Surrogate-model predictions

Formula; Symmetry; Case; Method; Remark; Result
β-Si3N4; P63/m; interstitial H next to interstitial Na; ML-estimated HSE06; shallow levels aren't counted; (0/2-) thermodynamic transition level below the conduction band edge 0.31 eV
cadmium telluride (CdTe); -; gallium-titanium pair (Ga_Cd–Ti_Cd); ML-estimated HSE06; shallow levels aren't counted; (2+/+) thermodynamic transition level below the conduction band edge 0.94 eV